Estimated by a model fitted to DFT

Within ML-predicted DFT-HSE06, interstitial Li next to interstitial Na in θ-alumina [C2/m, no. 12] (remark: shallow levels aren't counted) is found to have a (2+/0) CTL above the VBM of 5.47 eV.
Within estimated DFT-HSE06, Be replacing Ga next to Y replacing Ga in beta-gallium oxide (remark: shallow levels aren't counted) is found to have a (+/0) CTL above the VBM of 0.7 eV.
Within estimated DFT-HSE06, interstitial Cl next to interstitial O in wurtzite AlN [P63mc] is found to have an association energy (> 0 is attractive) for E$_F$ at the VBM of 0.48 eV.
Within ML-predicted DFT-HSE06, Nb replacing Ge next to P replacing Ge in α-quartz germanium dioxide [P3$_1$21, no. 152] is found to have an association energy (> 0 is attractive) for E$_F$ at the CBM of 0.98 eV.
Within surrogate DFT-r2SCAN, migration of the Ta interstitial in 4H-silicon carbide (q = +1) is found to have a migration barrier of 2.31 eV.
Br replacing O next to Mg replacing Hf in monoclinic hafnium oxide was studied in ML-DFT-HSE06, where its association energy (> 0 is attractive) for Br$_{\mathrm{O}}^{3+}$ + Mg$_{\mathrm{Hf}}^{0}$ ⇌ (Br$_{\mathrm{O}}$–Mg$_{\mathrm{Hf}}$)$^{3+}$ equals 1.85 eV.
S migration by the vacancy mechanism in SiO2 [P3221] (α-quartz, on O's site, paired with a vacancy of O, charge -2) was studied in ML-DFT-r2SCAN, where its migration barrier equals 4.94 eV.
Within ML-DFT-HSE06, Br replacing As next to Te replacing As in cubic boron arsenide [F-43m, no. 216] (remark: shallow levels aren't counted) is found to have a (3+/2+) CTL above the VBM of 0.29 eV.
Li on Ga's site next to interstitial O in wurtzite GaN [P63mc] was studied in ML-predicted DFT-HSE06, where its association energy (> 0 is attractive) for Li$_{\mathrm{Ga}}^{0}$ + O$_{\mathrm{i}}^{+}$ ⇌ (Li$_{\mathrm{Ga}}$–O$_{\mathrm{i}}$)$^{+}$ equals 2.16 eV.
Within surrogate DFT-HSE06, a missing O atom next to interstitial Cu in magnesium oxide is found to have an association energy (> 0 is attractive) for neutral pair from neutral constituents of 1.78 eV.
Within ML-predicted DFT-HSE06, Mg on Ce's site next to interstitial Mn in ceria (CeO2) [Fm-3m] is found to have an association energy (> 0 is attractive) for neutral pair from neutral constituents of 4.67 eV.
Within ML-predicted DFT-HSE06, C replacing O next to interstitial K in baddeleyite (zirconia) (remark: shallow levels aren't counted) is found to have a (3+/+) CTL above the VBM of 2.74 eV.
Within estimated DFT-HSE06, Lu on Ga's site next to interstitial C in zinc-blende GaP [F-43m] is found to have an association energy (> 0 is attractive) for neutral pair from neutral constituents of 0.45 eV.
Within surrogate DFT-HSE06, W replacing Y next to Zr replacing Y in cubic yttrium oxide [Ia-3, no. 206] (remark: shallow levels aren't counted) is found to have a (3+/2+) CTL above the VBM of 2.74 eV.
Within ML-DFT-HSE06, Ag replacing Si next to O replacing N in beta-silicon nitride [P6$_3$/m, no. 176] is found to have an association energy (> 0 is attractive) for Ag$_{\mathrm{Si}}^{2-}$ + O$_{\mathrm{N}}^{+}$ ⇌ (Ag$_{\mathrm{Si}}$–O$_{\mathrm{N}}$)$^{-}$ of 2.59 eV.
A substitutional Cl dopant next to a substitutional Si dopant in cubic diamond (carbon) was studied in ML-DFT-HSE06, where its association energy (> 0 is attractive) for Cl$_{\mathrm{C}}^{2+}$ + Si$_{\mathrm{C}}^{0}$ ⇌ (Cl$_{\mathrm{C}}$–Si$_{\mathrm{C}}$)$^{2+}$ equals 0.19 eV.
Ba replacing La next to C replacing La in hexagonal lanthanum oxide was studied in ML-DFT-HSE06 (remark: shallow levels aren't counted), where its (+/0) CTL above the VBM equals 0.97 eV.
Within ML-estimated DFT-HSE06, K replacing B next to a missing N atom in h-boron nitride is found to have an association energy (> 0 is attractive) for E$_F$ at midgap of 6.41 eV.
Interstitial Co next to interstitial H in silicon was studied in estimated DFT-HSE06, where its association energy (> 0 is attractive) for neutral pair from neutral constituents equals 1.71 eV.
Migration of the Fe interstitial in ordered zinc blende In$_{0.5}$Ga$_{0.5}$As (q = +3) was studied in estimated DFT-r2SCAN, where its migration barrier equals 0.8 eV.
Cd replacing Zr next to N replacing O in monoclinic ordered Hf$_{0.5}$Zr$_{0.5}$O$_2$ [Pc, no. 7] (an ordered alloy) was studied in surrogate DFT-HSE06 (remark: shallow levels aren't counted), where its (5+/3+) CTL below the CBM equals 4.74 eV.
Hf replacing Al next to P replacing Al in aluminum arsenide was studied in surrogate DFT-HSE06, where its association energy (> 0 is attractive) for E$_F$ at the CBM equals 0.53 eV.
Al replacing Zn next to Ca replacing Zn in monoclinic IGZO [P2/m, no. 10] (an ordered alloy) was studied in surrogate DFT-HSE06, where its association energy (> 0 is attractive) for E$_F$ at the VBM equals 0.01 eV.